These calculated values have been blurred a little, so none is exact

2H-MoS2 [P63/mmc], N on S's site next to W on Mo's site by approximate HSE06 => binding energy ((N_S-W_Mo)× from N_S× + W_Mo×, energy released on pairing) -0.19 eV